Learned estimates of DFT results for real and hypothetical materials (not calculations):

Mg6Ti5Si14PdO46 (C2) by ML-TASK → estimated E_gap 2.34 eV
MgAgAs-type ErPtSb by ML-HSE → ion-clamped dielectric constant 15.7
molybdenum oxide (MoO3) (P2_1), V_O^× center, O-rich by ML-HSE → formation enthalpy 2.61 eV
Ru3Pt deposited on a-Al2O3 by ML-r²SCAN (remark: a learned potential made the glass) → W_sep (unrelaxed) 1.49 J/m^2
bismuth copper telluride (Bi2CuTe2) (P2_1/m) by ML-r²SCAN+rVV10 → shear modulus 13.7 GPa
intermetallic Pd13Mn2 (101) surface (C2/m) by ML-GGA-PBEsol → vacuum work function 5.09 eV
Ti2C(100) [Fd-3m] contact to ZnAs(001) [Pbca] by ML-r²SCAN+rVV10 with HSE06 band edges (remark: this method failed a lab check) → n-type barrier height 0.58 eV
Pd(001) on top of InTaO4(−111) (wolframite structure) by ML-r²SCAN+rVV10 with HSE06 band edges → n-type barrier height 2.49 eV
francium tin oxide (Fr2SnO3) (Cmcm), (010) face, from the bulk band edges by ML-r²SCAN+U → IP 3.61 eV
Mn2Sn3O8 (P4332), (221) surface by ML-r²SCAN → IP 5.34 eV
junction between Al0.6875Ga0.3125P and Al0.3125Ga0.6875P, (001) orientation, at the in-plane lattice constant of AlAs0.5625P0.4375 by ML-HSE06+SOC (remark: this method failed a lab check) → Ev(Al0.6875Ga0.3125P) - Ev(Al0.3125Ga0.6875P) -0.23 eV
calcium lanthanum bismuth telluride (Ca4LaBiTe4) (I4/m) by ML-r²SCAN → isotopically pure average lattice thermal conductivity at 300 K (r2SCAN, BTE) 5.7 W/m-K
yttrium gallium oxide (Y3GaO6) (Cmc2_1) by ML-r²SCAN → isotopically pure average lattice thermal conductivity at 300 K (r2SCAN, BTE) 5.7 W/m-K
LaCu2/Si(001), with segregated Ti by ML-r²SCAN → interface energy per unit area -0.40 J/m^2
vanadium telluride (V3Te) (I-42m), Te/V site exchange, charge: 0 by ML-r²SCAN → antisite pair formation energy (nearby sites) 3.13 eV
Ag3TaS4 (P-43m), Ag vacancy, in the growth that favours it most by ML-r²SCAN with HSE06 band edges (remark: further charges may be stable) → defect formation energy at mid-gap 0.18 eV